ML estimates for materials that may not exist:

Crystal & Space group & Method & Result \\
\hline
Mn15V3Cr3In3O37 & P3m1 & ML-hybrid DFT (HSE06) & clamped-ion dielectric permittivity ε(∞) 4.90 \\
Li₂Al₃TlGa₂O₁₀ & Ima2 & ML-hybrid DFT (HSE06) & clamped-ion dielectric permittivity ε(∞) 3.43 \\
Zr7O11C2 & P1 & ML-DFT (r2SCAN) & clamped-ion dielectric permittivity ε(∞) 6.24 \\
ScGeO₂(BO₃) & Cc & ML-DFT (r2SCAN) & clamped-ion dielectric permittivity ε(∞) 3.63 \\
AgBa2AlO4 & R-3m & ML-DFT (r2SCAN) & electronic contribution to the dielectric constant from r2SCAN 3.93 \\
MgMnS₂ & P-1 & ML-DFT (r2SCAN) & clamped-ion dielectric permittivity ε(∞) 5.52 \\
NaBi(CO₃)(OH)₂ & Imma & ML-DFT (r2SCAN) & clamped-ion dielectric permittivity ε(∞) 3.30 \\
Sr₃Lu₃UO₁₀ & Aea2 & ML-DFT (r2SCAN) & clamped-ion dielectric permittivity ε(∞) 4.01 \\
Bi2FeSbO7 & Imma & ML-r2SCAN+U and HSE06 & clamped-ion dielectric permittivity ε(∞) 5.57 \\
CdGa₂As₂Te & Cmc2₁ & ML-DFT (r2SCAN) & electronic contribution to the dielectric constant from r2SCAN 10.9 \\
La₃InS₆ & R-3 & ML-DFT (r2SCAN) & electronic contribution to the dielectric constant from r2SCAN 5.72 \\
SrZnOS & Cmcm & ML-DFT (r2SCAN) & electronic contribution to the dielectric constant from r2SCAN 4.55 \\
RbLuSe₂ & R-3m & ML-DFT (r2SCAN) & electronic contribution to the dielectric constant from r2SCAN 4.99 \\
TiPtSn & F-43m & ML-DFT (r2SCAN) & electronic contribution to the dielectric constant from r2SCAN 18.2 \\
ZnMnSi₂O₆ & C2/c & ML-HSE06, on the structure from r2SCANh & HSE06 electronic dielectric constant 2.88 \\
Sr8Mg3Cd4O15 & I4 & ML-DFT (r2SCAN) & clamped-ion dielectric permittivity ε(∞) 3.96 \\
CsF & P63/mmc & ML-DFT (r2SCAN) & electronic contribution to the dielectric constant from r2SCAN 2.36 \\
Y2Co(SO4)2(TeO3)2 & P-1 & ML-r2SCAN+U and HSE06 & clamped-ion dielectric permittivity ε(∞) 3.13 \\
AcBiSnO6 & P-31c & ML-r2SCAN+U and HSE06 & clamped-ion dielectric permittivity ε(∞) 3.88 \\
Mn₅Ni₃Ge₂O₁₂ & Pm-3m & ML-HSE06, on the structure from r2SCAN+U & clamped-ion dielectric permittivity ε(∞) 4.21 \\
BeAs₂ & I4₁22 & ML-r2SCAN+rVV10 and HSE06 & clamped-ion dielectric permittivity ε(∞) 12.5 \\
C14H13N3O & P-1 & ML-hybrid DFT (HSE06) & clamped-ion dielectric permittivity ε(∞) 3.02 \\
InAsSe₃ & Cmc2₁ & ML-r2SCANh & clamped-ion dielectric permittivity ε(∞) 11.3 \\
KGaTe₂ & I4/mcm & ML-hybrid DFT (HSE06) & clamped-ion dielectric permittivity ε(∞) 6.60 \\
CaY₂O₄ & Pnma & ML-r2SCAN0 & clamped-ion dielectric permittivity ε(∞) 3.50 \\
Sc₂GaAlTe₆ & Pmn2₁ & ML-DFT (r2SCAN) & electronic contribution to the dielectric constant from r2SCAN 8.5 \\
Cs₃CrO₄ & C2 & ML-hybrid DFT (HSE06) & clamped-ion dielectric permittivity ε(∞) 2.95 \\
Ca₃LaRhO₆ & C2/c & ML-hybrid DFT (HSE06) & clamped-ion dielectric permittivity ε(∞) 4.17 \\
Li₃Zn₂C₆O₆N₆F & P6₃/m & ML-DFT (r2SCAN) & clamped-ion dielectric permittivity ε(∞) 2.93 \\
Ra2SrWO6 & C2/m & ML-hybrid DFT (HSE06) & clamped-ion dielectric permittivity ε(∞) 3.97 \\
NaErCl4 & P2/c & ML-r2SCAN and r2SCAN+rVV10 & clamped-ion dielectric permittivity ε(∞) 2.76 \\
LaPoI & Pmmn & ML-r2SCAN+rVV10 and HSE06 & clamped-ion dielectric permittivity ε(∞) 5.92 \\